Crystal; Functional; φBn [eV]
CoAl (110) on an α-silicon nitride-structured Si₃N₄ (101̄0) substrate; ML-r²SCAN+rVV10 with HSE06 band edges; 3.92
Tl (0001) on a Si₂N₂O (110) substrate; ML-r²SCAN+rVV10 with HSE06 band edges; 4.13
CuPd (110) on a La-terminated La₂SiO₅ (010) substrate; ML-r²SCAN+rVV10 with HSE06 band edges; 2.89
Cd (0001) on an α-cristobalite-structured SiO₂ (111) substrate; ML-r²SCAN+rVV10 with HSE06 band edges; 4.55
Sb (0001) on a Zr-terminated CaZrO₃ (010) substrate; ML-r²SCAN+rVV10 with HSE06 band edges; 3.02
W (110) on a LaAlO₃ (101̄0) substrate; ML-r²SCAN+rVV10 with HSE06 band edges; 1.65
Ni(111) on BaSO4(100) (baryte structure); ML-r²SCAN+rVV10 with HSE06 band edges; 3.33
Re(0001) on B2O3(01−11) (trigonal boria structure); ML-r²SCAN+rVV10 with HSE06 band edges; 3.37
CuZn (110) on a WO₃ (010) substrate; ML-r²SCAN+rVV10 with HSE06 band edges; 0.02
Pt (001) on a Li₂SiO₃ (100) substrate; ML-r²SCAN+rVV10 with HSE06 band edges; 3.98
Cu (001) on a KTaO₃ (110) substrate; ML-r²SCAN+rVV10 with HSE06 band edges; -0.38
Rh (001) on a BaWO₄ (101) substrate; ML-r²SCAN+rVV10 with HSE06 band edges; 2.55
Co(0001) on TiO2(110) (brookite structure); ML-r²SCAN+rVV10 with HSE06 band edges; 0.44
Pd (111) on an YVO₄ (110) substrate; ML-r²SCAN+rVV10 with HSE06 band edges; 0.76
Pb (001) on an Y₂Si₂O₇ (110) substrate; ML-r²SCAN+rVV10 with HSE06 band edges; 2.58
Cu (001) on a LiCl (001) substrate; ML-r²SCAN+rVV10 with HSE06 band edges; 3.75